# Output of a DFT surrogate for possibly hypothetical materials

ML-r2SCAN, quasi-harmonic to first order run on NdHf2Ti3SbO14 (space group #160) finished: αV/3 at 300 K (r2SCAN) = 6.4 10⁻⁶/K
ML-r2SCAN, quasi-harmonic to first order run on nickel copper germanide Ni3CuGe (space group #63) finished: αV/3 at 300 K (r2SCAN) = 13.2 10⁻⁶/K
ML-DFT-r2SCAN run on ScTcPd10Au2 (space group R3) finished: average linear thermal expansion coefficient at 300 K = 12.1 10⁻⁶/K
ML-r2SCAN, quasi-harmonic to first order run on Sc3B4C2 (space group #35) finished: αV/3 at 300 K (r2SCAN) = 6.4 10⁻⁶/K
ML-DFT-r2SCAN run on yttrium niobium nitride Y3NbN4 (space group #221) finished: average linear thermal expansion coefficient at 300 K = 9.0 10⁻⁶/K
ML-r2SCAN, quasi-harmonic to first order run on Al2Ta6P11 (space group P-3m1) finished: αV/3 at 300 K (r2SCAN) = 7.6 10⁻⁶/K
ML-r2SCAN, quasi-harmonic to first order run on NiZnSn (space group Aea2) finished: αV/3 at 300 K (r2SCAN) = 16.0 10⁻⁶/K
ML-r2SCAN, quasi-harmonic to first order run on Fe2Si3Ni2 (space group #194) finished: αV/3 at 300 K (r2SCAN) = 10.3 10⁻⁶/K
ML-DFT-r2SCAN run on intermetallic Ta3Sn (space group #223) finished: average linear thermal expansion coefficient at 300 K = 7.2 10⁻⁶/K
ML-r2SCAN+rVV10, quasi-harmonic to first order run on Cs2CuAt2Cl4 (space group #127) finished: αV/3 at 300 K (r2SCAN) = 31.1 10⁻⁶/K
ML-r2SCAN, quasi-harmonic to first order run on lanthanum lead protactinium oxide La3Pb3PaO13 (space group #146) finished: αV/3 at 300 K (r2SCAN) = 8.1 10⁻⁶/K
ML-DFT-r2SCAN run on palladium germanide Pd3Ge (space group #156) finished: average linear thermal expansion coefficient at 300 K = 14.0 10⁻⁶/K
ML-r2SCAN, quasi-harmonic to first order run on titanium silicide TiSi (space group #62) finished: αV/3 at 300 K (r2SCAN) = 8.1 10⁻⁶/K
ML-r2SCAN, quasi-harmonic to first order run on iron indium silicide Fe5In3Si2 (space group #63) finished: αV/3 at 300 K (r2SCAN) = 14.0 10⁻⁶/K
ML-DFT-r2SCAN run on sodium cadmium gallium oxide NaCd2GaO4 (space group #31) finished: average linear thermal expansion coefficient at 300 K = 5.7 10⁻⁶/K
ML-r2SCAN, quasi-harmonic to first order run on yttrium indium phosphide YInP (space group #166) finished: αV/3 at 300 K (r2SCAN) = 11.9 10⁻⁶/K
ML-DFT-r2SCAN run on cesium iridium oxide Cs2Ir5O10 (space group #38) finished: average linear thermal expansion coefficient at 300 K = 9.5 10⁻⁶/K
ML-r2SCAN, quasi-harmonic to first order run on Cu5Ni6Pd4 (space group R-3m) finished: αV/3 at 300 K (r2SCAN) = 13.2 10⁻⁶/K
ML-DFT-r2SCAN run on intermetallic MnPt3 (space group #221) finished: average linear thermal expansion coefficient at 300 K = 10.0 10⁻⁶/K
ML-r2SCAN, quasi-harmonic to first order run on manganese selenide MnSe (space group #38) finished: αV/3 at 300 K (r2SCAN) = 7.4 10⁻⁶/K
ML-r2SCAN, quasi-harmonic to first order run on Ca2SiO4 (space group #62) finished: αV/3 at 300 K (r2SCAN) = 7.9 10⁻⁶/K
ML-DFT-r2SCAN run on calcium zinc oxide CaZnO2 (space group #63) finished: average linear thermal expansion coefficient at 300 K = 11.2 10⁻⁶/K
ML-r2SCAN, quasi-harmonic to first order run on titanium manganese silicide Ti15MnSi16 (space group #8) finished: αV/3 at 300 K (r2SCAN) = 8.7 10⁻⁶/K
ML-r2SCAN, quasi-harmonic to first order run on intermetallic La2Pt3Ga2 (space group #63) finished: αV/3 at 300 K (r2SCAN) = 12.6 10⁻⁶/K